Learned estimates of DFT results for known or invented materials (not simulated directly).

ML-DFT-r2SCAN predicts that MgSiON glass (27.1 at.% Mg, 18.8 at.% Si, 33 at.% O and 21.1 at.% N) (remark: a learned potential made the glass) has a form. energy of -2.2 eV/atom.